All values below are estimates from a machine-learned model of what the named method would give, not calculations or measurements. Some random noise has been added.

Applied to Ag(001) on Nb2O5(111) (B-type pentoxide type) with 11.9 atoms of S per square nanometre between them (remark: this method failed a lab check: a work of adhesion's change between two substrates), ML-predicted r2SCAN+rVV10 gives the relaxed separation work as 0.41 J/m2.
For the segregation energy (negative when the best interface site is more stable than a site inside the semiconductor) of a single Cr interstitial where Na (bcc) meets Si(110) (remark: an idealized interface), ML-predicted r²SCAN yields -1.6 eV.
Based on ML-predicted HSE06, the binding energy (neutral pair from neutral constituents, > 0 is attractive) for Bi on B's site next to interstitial Zn in cubic BAs (F-43m) is estimated at about -0.12 eV.
Note that the ML-predicted HSE06 interstitial trapping energy for a vacancy decorated with four Bi on adjacent substitutional sites in diamond-cubic Ge (Fd-3m) after capturing an interstitial Cl atom (remark: all defects neutral) is about 0.70 eV.
For an extra Ni atom between lattice sites trapped by the vacancy-dopant cluster Bi4V in diamond cubic Si (Fd-3m), ML-predicted HSE06 gives the trap binding energy (last interstitial only, all species neutral, positive if trapped) as 0.87 eV.
We consider the complex formed by an interstitial Ru atom and an interstitial F atom in cubic diamond (C), for which the ML-predicted HSE06 complex binding energy (neutral pair from neutral constituents, > 0 is attractive) is 4.74 eV.
[ML-predicted r²SCAN] The film-substrate work of separation (including relaxation, with the impurity remaining on the surface where it is more stable) for Ta(110) in contact with Ti5Si3(10-10) (Mn5Si3 type) across an interface containing 9.2 atoms/nm² of F (remark: not checked against measurements) is 0.97 J/m2.
The ML-predicted r2SCAN+rVV10 result for the work of separation (relaxed separated slabs minus the joined interface, per unit area, with the impurity on its preferred side) of an overlayer of Ni(111) on LiTaO3(11-20) (lithium niobate type) with an amount of S equivalent to 1/4 ML at the buried interface (remark: this method failed a lab check: a work of adhesion's change between two substrates) is about 0.3 J/m2.
Checked the ML-predicted HSE06 binding energy for neutral defects (positive if bound) for the Pt–Na complex (Pt_i–Na_i) in bixbyite indium oxide (No. 206) and got about 1.4 eV.
We consider an interstitial Ni atom next to an interstitial Ta atom in zinc-blende Si0.5Ge0.5 (F-43m, alloy in an ordered configuration), for which the ML-predicted HSE06 binding energy (positive if they attract) (between neutral defects) is 1.1 eV.
ML-predicted r²SCAN predicts the relaxed separation work for Au(111) in contact with Re-terminated ReB2(0001) (rhenium diboride type) across an interface containing Si at a coverage of 0.43 ML (remark: not checked against measurements) to be 2.4 J/m2.
The E_bind (positive = bound) for neutral pair from neutral constituents obtained with ML-predicted HSE06 for the ruthenium–hafnium complex (Ru_{Si}–Hf_{i}) in zinc-blende SiGe (ordered mixed crystal) is about 1.95 eV.
In ML-predicted r²SCAN, the segregation energy (final minus initial energy as the dopant leaves the semiconductor interior for the best interface site) associated with an extra F atom between lattice sites at the buried interface of Ti2Ga3-covered Si(111) (remark: an idealized interface) is about -1.1 eV.
Within the ML-predicted HSE06 approximation, the binding energy Eb (neutral defects, positive = bound) for a vacancy–Ti defect pair (V(Se)–Ti(i)) in zincblende ZnSe (F-43m, cubic) takes the value 2.0 eV.
